Values estimated by a neural network for possibly hypothetical materials:

Q: What does ML-HSE06 give for the (111) surface of Al3SbTe3 (Amm2) (from the bulk band edges)?
A: The valence band maximum below the vacuum level is 5.47 eV.

Q: What does ML-HSE06 give for SrCaAuSb(0 0 1) surface (P4/nmm, tetragonal) (from the bulk band edges)?
A: The valence band maximum below the vacuum level is 3.12 eV.

Task: estimate the ML-HSE06 result for SrGe2O3S2(0 1 0) surface (P21/c, monoclinic) (from the bulk band edges).
Answer: valence band maximum below the vacuum level 6.93 eV

Q: What does ML-r²SCAN give for Lu2ZnO4(0 0 1) surface (Cmc21, orthorhombic) (from the bulk band edges)?
A: The valence band maximum below the vacuum level is 5.84 eV.

Task: estimate the ML-r2SCAN+rVV10 result for the (100) surface of KNaLiBiO4 (P2/c) (from the bulk band edges).
Answer: valence band maximum below the vacuum level 4.31 eV

Task: estimate the ML-HSE06 result for KMgBr3(10-10) surface (P63/mmc, hexagonal) (from the bulk band edges).
Answer: valence band maximum below the vacuum level 6.68 eV

Task: estimate the ML-r2SCAN+rVV10 result for the (211) surface of SrSe (Fm-3m) (from the bulk band edges).
Answer: valence band maximum below the vacuum level 4.78 eV

Q: What does ML-HSE06 give for CaBiVO5(0 1 1) surface (P-1, triclinic) (from the bulk band edges)?
A: The valence band maximum below the vacuum level is 6.49 eV.